Machine-learning estimates, not calculations

Crystal, Method, Remark, Work of separation [J m-2]
Ti5Si3(10-10) on CsCl(110), ML-r2SCAN+rVV10, this method failed a lab check: work of separation, 0.79
LiPb(11-20) on InS(100), ML-r2SCAN+rVV10, this method failed a lab check: work of separation, 0.52
BiAlO3(11-20) on GaO2H(100), ML-r2SCAN+rVV10, -, 1.6
Yb(110) on HfMo2(111), ML-r2SCAN+rVV10, -, 2.47
P63/mmc Nb2AlC(0001) on Pmmn RuB2(110), ML-r2SCAN+rVV10, -, 5.66
SnS2(0001) on Si(100), ML-r2SCAN+rVV10, -, 2.23
P63/mmc Dy(0001) on Cmcm ZrSi(010), ML-r2SCAN+rVV10, -, 2.78
Zr2InN(0001) on Sr2Ge(001), ML-r2SCAN+rVV10, this method failed a lab check: work of separation, 1.69
Cmcm YGe(010) on Fd-3m Ge(111), ML-r2SCAN+rVV10, this method failed a lab check: work of separation, 2.01
MgAg(110) on NiMnSb(110), ML-r2SCAN+rVV10, -, 1.95
TiGa3(112) on cubic LaAlO3(100), ML-r2SCAN+rVV10, this method failed a lab check: work of separation, 1.69
Fm-3m Au(111) on Pm-3m YbIn(100), ML-r2SCAN+rVV10, -, 2.74
Fm-3m Cu(100) on Fm-3m YH2(110), ML-r2SCAN+rVV10, -, 1.88
F-43m InP(100) on Fm-3m LiF(100), ML-r2SCAN+rVV10, -, 0.36
Sr(10-10) on Tb(10-10), ML-r2SCAN+rVV10, -, 1.12
Fm-3m Rh(100) on P-31c Ti6O(0001), ML-r2SCAN+rVV10, -, 6.55
Tl(0001) deposited on FeB-type TiSi(001), ML-r2SCAN+rVV10, "this method has passed no lab check, and failed one on pairs that react", 1.32
BaNb7O9(001) on Cd(10-11), ML-r2SCAN+rVV10, -, 0.85
Al(111) on Mo2C(110) (ζ-Fe2N structure), ML-r2SCAN+rVV10, "this method has passed no lab check, and failed one on pairs that react", 3.78
Pbcn Mo2C(101) on Pmn21 Cu3AsS4(010), ML-r2SCAN+rVV10, this method failed a lab check: work of separation, 3.21
Hf2Si(001) on Ni(100), ML-r2SCAN+rVV10, -, 4.74
CoAl(110) deposited on Sr-terminated orthorhombic perovskite-type SrSnO3(010), ML-r2SCAN+rVV10, this method failed a lab check: a work of adhesion's change between two substrates, 0.97
Fd-3m TiW(110) [bcc (110)] on Fm-3m Ag(111), ML-r2SCAN+rVV10, -, 2.89
P63/mmc Ta2AlC(0001) on P-1 CaGe2O5(010), ML-r2SCAN+rVV10, this method failed a lab check: work of separation, 2.3